ML estimates for known or invented materials

formula & symmetry & case & theory & remark & result \\
\hline
O24 Ra8 Sr4 U3 W1 & #8 & - & ML-G0W0 with spin-orbit coupling & - & predicted energy band gap 4.4 eV \\
Ge21As30Sb22Te27 glass & - & - & ML-r2SCAN & a learned potential made the glass & static dielectric constant 30 \\
calcium zirconium trioxide (CaZrO3) & #221 & substitutional Ga impurity at the Ca site & ML-r²SCAN with HSE06 band edges & further charges may be stable & donor level (+1/0) above Ev 3.8 eV \\
amorphous La0.6Sc0.4O1.5 on GaN & - & - & ML-r²SCAN with hybrid band edges & a learned potential made the glass; this method failed a lab check & conduction band offset (La0.6Sc0.4O1.5 minus GaN) 1.7 eV \\
Al1 Cu1 Hf1 & #186 & - & ML-r2SCAN & - & bulk resistivity at room temperature 29 μΩ·cm \\
VFe/ZnSe(110) stack & - & - & ML-r2SCAN & - & interfacial energy per unit area (γ_int) 1.7 J m-2 \\
Ag1 Cu1 O4 Y2 & #139 & - & ML-r²SCAN, quasi-harmonic to first order & - & r2SCAN-calculated average linear thermal expansivity at T = 300 K 6 ×10⁻⁶ K⁻¹ \\
CaAg on InGaP2(110) & - & - & ML-r2SCAN & - & interfacial energy per unit area (γ_int) -1.0 J m-2 \\
LaAl0.75Sc0.25O3/CaSn0.25Ti0.75O3 heterostructure, coherently strained to (001)-oriented PbSn0.5Ti0.5O3 & - & - & an ML model of a dielectric-dependent hybrid with spin–orbit coupling & this method failed a lab check & VBM of LaAl0.75Sc0.25O3 relative to CaSn0.25Ti0.75O3 0.1 eV \\
Ba4 Hf3 O10 & #139 & substitutional Ti impurity at the Hf site & ML-DD-RSH-CAM & further charges may be stable & donor level (+1/0) above Ev 1.2 eV \\
Sb(0001)/SrO-terminated cubic perovskite-type SrTiO3(001) & - & - & ML-r²SCAN+rVV10 & this method failed a lab check & work of interfacial separation per unit area 0.4 J m-2 \\
U2CoAuN & Ama2 & - & ML-r2SCAN & - & bulk modulus 131 GPa \\
La3ScO6 & Cmc21 & O migration by the vacancy mechanism, charge: -2, path: the easiest & ML-r²SCAN on a learned potential's paths & - & diffusion barrier 0.6 eV \\
Ge18H17C7SeSN7 & #5 & - & ML-r²SCAN+rVV10 & - & conduction-band effective mass 1.1 mₑ \\
Cu2Al2Se3S & C2 & - & ML-r2SCAN & - & formation enthalpy -0.8 eV atom⁻¹ \\
Sb31Se69 glass & - & - & ML-r²SCAN+D3 & a learned potential made the glass & formation energy E_f -0.1 eV atom⁻¹ \\
Ca1 Lu1 S6 Sc1 Zr1 & #5 & - & ML-r²SCAN+rVV10 & - & conduction-band effective mass 0.9 mₑ \\
filled skutterudite NpFe4P12(100) surface & - & - & ML-r2SCAN & - & ionisation energy 5.1 eV \\
Cl6 F2 K2 Ni3 & #12 & - & ML-r²SCAN+U & - & conduction-band effective mass 13 mₑ \\
Rh(111) on Ga2O3(01−12) (corundum structure) & - & - & ML-r²SCAN+rVV10 with HSE06 band edges & - & Schottky barrier to the conduction band 1.7 eV \\
largely disordered Ta3Cr/ZrO2 interface, with 2 O/nm² at the interface & - & - & ML-r2SCAN & a learned potential made the glass & work per unit area to separate the interface without relaxation 3.8 J m-2 \\
Al1 Cu1 S3 Sr1 & #11 & - & ML-r2SCAN & - & static εr 13 \\
rubidium cyanate (RbOCN) & #46 & substitutional F impurity at the O site & ML-HSE06 & further charges may be stable & donor level (+1/0) above Ev 3.0 eV \\
PdSi/InP(110) stack & - & - & ML-r2SCAN & - & interfacial energy per unit area (γ_int) 0.7 J m-2 \\